These calculated values have been blurred a little, so none is exact

Task: estimate the approximate r2SCAN result for diffusion of the Fe_Sc-Va_Sc complex in bixbyite Sc2O3 (Ia-3, no. 206) (-3 charge state, unpaired electrons: 5).
Answer: E_mig for 3D diffusion 2.54 eV

Task: estimate the approximate HSE06 result for Ga diffusing interstitially in bulk 2H-WS2 (P63/mmc, no. 194) (+1 charge state) (remark: r2SCAN's barrier changed by -0.15 eV from the smaller supercell to the larger, so it may not be converged in the cell's size).
Answer: E_mig within the (0 0 1) plane 1 eV

Q: What does approximate r2SCAN give for Ti diffusing interstitially in garnet Y3Al5O12 (Ia-3d, no. 230) (+2 charge state, unpaired electrons: 2)?
A: The E_mig for 3D diffusion is 1.49 eV.

Q: What does approximate r2SCAN give for Si diffusing interstitially in ordered crystalline InGaZnO4 (P2/m, no. 10) (+4 charge state) (remark: In r2SCAN a form with the displaced host atom further from the guest, or the host further rearranged, lies up to 0.4 eV below the lowest compact form)?
A: The Em along [0 1 0] is 2.25 eV.

Q: What does approximate HSE06 give for As diffusing interstitially in hexagonal BN (P63/mmc, no. 194) (+1 charge state, unpaired electrons: 2)?
A: The E_mig within the (0 0 1) plane is 0.08 eV.

Task: estimate the approximate r2SCAN result for B migration by the vacancy mechanism in GaN (P63mc) (wurtzite, on Ga's site, paired with a vacancy of Ga, charge -3).
Answer: E_mig for 3D diffusion 2.23 eV

Task: estimate the approximate HSE06 result for Zn diffusing interstitially in GaAs (+2 charge state).
Answer: E_mig for 3D diffusion 0.51 eV

Q: What does approximate r2SCAN give for Zn diffusing interstitially in AlN (neutral)?
A: The E_mig within the (0 0 1) plane is 0.38 eV.

Task: estimate the approximate r2SCAN result for Ti migration by the vacancy mechanism in CaF2 (Fm-3m) (fluorite-type, on Ca's site, paired with a vacancy of Ca, charge 0).
Answer: E_mig for 3D diffusion 1.51 eV

Q: What does approximate r2SCAN give for vacancy-mediated vanadium diffusion on the Ag sublattice in Ag?
A: The E_mig for 3D diffusion is 0.71 eV.

Task: estimate the approximate r2SCAN result for Au diffusing interstitially in rutile SnO2 (P42/mnm, no. 136) (+3 charge state).
Answer: Em along [0 0 1] 1.57 eV

Task: estimate the approximate HSE06 result for Ag diffusing interstitially in GaP (+1 charge state).
Answer: E_mig for 3D diffusion 0.36 eV

Task: estimate the approximate r2SCAN result for Si migration by the interstitial mechanism in GeO2 (P42/mnm) (rutile, charge +2) (remark: At the lowest form or the saddle a carrier is only weakly bound, and spreads over much of the supercell).
Answer: Em along [0 0 1] 1.94 eV

Task: estimate the approximate HSE06 result for Ta diffusing interstitially in tetragonal SrTiO3 (I4/mcm, no. 140) (+5 charge state).
Answer: E_mig for 3D diffusion 3.51 eV

Q: What does approximate r2SCAN give for H diffusing interstitially in rhombohedral YOF (R-3m, no. 166) (+1 charge state)?
A: The E_mig within the (0 0 1) plane is 0.6 eV.

Task: estimate the approximate r2SCAN result for Ca migration by the vacancy mechanism in GaSb (F-43m) (zinc-blende, on Ga's site, paired with a vacancy of Ga, charge -4) (remark: The guest and the vacancy have formal charges of one sign, so they may repel, and be kept together only by the definition).
Answer: E_mig for 3D diffusion 1.8 eV